Predictions of a model fitted to DFT for possibly hypothetical materials (not first-principles results)

formula	functional	remark	ΔE_form [eV atom⁻¹]
amorphous As–Sb–P–Te (25 at.% As, 42 at.% Sb, 19 at.% P and 14 at.% Te)	ML-r2SCAN+rVV10	a learned potential made the glass	0.13